Approximate values from a learned model for materials that may not exist (not simulated directly).

Task: estimate the ML-r²SCAN, averaged at 300 K, over all directions result for orthorhombic lead hydroxyiodide (Pnma).
Answer: avg. m$_h$* 1.30 mₑ

Q: What does ML-r²SCAN give for amorphous Sb$_{29}$Hf$_{16}$Se$_{55}$ (remark: a learned potential made the glass)?
A: The static dielectric constant is 24.8.